Surrogate-model predictions

Formula & Functional & Remark & Work of interfacial separation [J m⁻²] \\
\hline
tetragonal TiH$_{2}$ (101) on a stannite-type Cu$_{2}$CdSnTe$_{4}$ (101) substrate & ML-estimated r²SCAN+rVV10 & this method failed a lab check: work of separation & 1.2 \\
trigonal SrGeTeO$_{6}$ (0001) on a hexagonal K$_{3}$As (0001) substrate & ML-estimated r²SCAN+rVV10 & - & 1.3 \\